# ML estimates for possibly hypothetical materials

In₂GeSe₄ (C2/m) by ML-r2SCAN+rVV10 shifted to the HSE06 gap -> efficiency of an ideal solar cell 0.5 μm thick by direct absorption 10.5 %
SrCaRh₂Ag (Imm2) by ML-r2SCAN meta-GGA -> plasmonic quality −ε1/ε2 at 633 nm 0.07
VRuO₄ (I4₁md) by ML-r2SCAN+U -> vibrational free energy (298 K) 55 meV/atom
Pb₂Mn₂OSe₂F₂ (I4/mmm) by ML-r2SCAN meta-GGA -> electron mass (in the ab plane) 0.31 m_e
RuFe₆Ga (Immm) by ML-r2SCAN meta-GGA -> plasmonic quality −ε1/ε2 at 633 nm 0.13
CrFe₄B₄O₁₂ (P4̄2m), at a temperature of 300 K by ML-r2SCAN+U -> median lifetime (heat carriers) 8.7 ps
ScZn₂Ga (P3) by ML-r2SCAN meta-GGA -> interband ε2 (2 eV) 26.6
Sr₄As₂Sb (I4̄2d) by ML-r2SCAN+rVV10 -> resistivity times mean free path along worst axis 40.9 ×10⁻¹⁶ Ω m²
C28H32ClAgN8S4 (I-4) by ML-r2SCAN+rVV10 shifted to the HSE06 gap -> predicted onset above band gap 0.039 eV
YbHfFe₈Sb₂₄ (P1) by ML-r2SCAN meta-GGA -> states at Fermi level 0.251 per eV per atom
C₁₂H₂₄Cl₂CuN₄O₁₈Sr₂ (P1̄) by ML-r2SCAN+rVV10 -> elastic constant (C33) 46 GPa
BeCo2S4 (Fd-3m) by ML-r2SCAN meta-GGA -> refractive index 3.47
KCoF3 (Pm-3m) by ML-r2SCAN+U shifted to the HSE06 gap -> onset of direct absorption at 10 per μm 6.91 eV
GeRuTe (Pmn21) by ML-r2SCAN + spin-orbit coupling -> conduction spin splitting 28.4 meV
Sr₂SiF₈ (C2/m), at a temperature of 300 K by ML-r2SCAN meta-GGA -> isochoric heat capacity 2.42 MJ/(m³ K)
AuPb3 on 4H-SiC(0001) by ML-r2SCAN with HSE06 band edges (remark: this method failed a lab check) -> hole barrier 1.79 eV